Estimates, from a fitted model

compound | ML-estimated band-gap energy [eV]
Cl2Te: 2.32
Zn0.1Ga0.9Sb0.8Te0.2: 0.89
tetragonal Sr2BaWO6 (I4/m, tetragonal): 3.70
orthorhombic Tb0.5Dy0.5AlO3 (Pnma, orthorhombic): 6.97
Co2Os1.98Ir0.02O7: 0.43
BiBr0.52Cl0.48O: 2.88
LaAlCdS4: 3.23
Ag0.78Cu2.22PS4: 2.43